Predictions of a model fitted to DFT for materials that may not exist (not calculations)

Compound & Symmetry & Functional & Result \\
\hline
Al2Ga7O15 & P-1, #2 & ML-r²SCAN+U & bulk modulus K 171 GPa \\
HfTiPd2 & I4/mmm, #139 & ML-r2SCAN & shear elastic modulus 39 GPa \\